Crystal & Space group & System & Theory & Remark & Result \\
\hline
(110) ScBi surface & Fm$\bar{3}$m & - & ML-r2SCAN+rVV10 & - & work function 4.3 eV \\
a-Zr$_{60}$Fe$_{21}$Al$_{19}$ & - & - & ML-DFT-r2SCAN & a learned potential made the glass & formation energy -0.1 eV/atom \\
Ga$_{3}$O$_{3}$(PO$_{4}$) & R3m & C dopant on a Ga site & ML-DFT-HSE06 & further charges may be stable & transition level above valence band (+1/0) 4.7 eV \\
(130) PbMg$_{2}$Pd surface & Cmcm & - & ML-DFT-r2SCAN & - & work function 3.9 eV \\